Approximate values from a learned model.

CdCo2IrRhS6 (R-3m) / ML-HSE / predicted least direct gap: 1.62 eV
K$_4$TeS (No. 123) / ML-HSE / predicted least direct gap: 2.94 eV
Al$_3$TaO$_7$ (No. 2) / ML-HSE / predicted least direct gap: 5.35 eV
LiTa2O4N (Cmcm) / ML-HSE / predicted least direct gap: 4.05 eV
Mg$_3$Ta$_8$Pd$_3$Ir$_5$Al$_3$Sn$_5$ (No. 160) / ML-r²SCAN / predicted least direct gap: 0.87 eV
CsCuZrSe$_3$ (No. 63) / ML-r2SCAN+rVV10 / predicted least direct gap: 0.46 eV
C$_7$H$_6$N$_6$O$_6$ (No. 2) / ML-HSE / predicted least direct gap: 2.95 eV
AuBiF$_6$ (No. 148) / ML-r²SCAN / predicted least direct gap: 1.28 eV
N$_7$H$_{15}$NaO$_7$W (No. 4) / ML-r2SCAN+rVV10 / predicted least direct gap: 2.51 eV
Fr2Li3Br5 (C2/m) / ML-HSE / predicted least direct gap: 5.41 eV
AgLiB$_2$N$_2$H$_{10}$ (No. 1) / ML-r²SCAN / predicted least direct gap: 3.93 eV
Rb$_2$HfTe$_3$ (No. 14) / ML-HSE / predicted least direct gap: 1.01 eV
KRaSbTeO$_6$ (No. 131) / ML-GGA-PBEsol / predicted least direct gap: 1.09 eV
Ra$_2$NbAmO$_6$ (No. 115) / ML-r²SCAN / predicted least direct gap: 0.51 eV
Na$_3$Li$_3$CeNbO$_{10}$ (No. 14) / ML-r2SCAN+U+rVV10 / predicted least direct gap: 2.09 eV
Co$_2$CuSi$_6$Se$_{10}$O$_5$ (No. 2) / ML-r2SCAN+U / predicted least direct gap: 1.39 eV